# Values estimated by a neural network for real and hypothetical materials

Formula & Method & Remark & Mass density ρ_m [g/cm^3] \\
\hline
amorphous Co73Hf14Ni8Al5 & ML-r²SCAN & a learned potential made the glass & 9.98 \\
amorphous Si65Zr28C7 oxide & ML-r2SCAN+rVV10 & a learned potential made the glass & 3.02 \\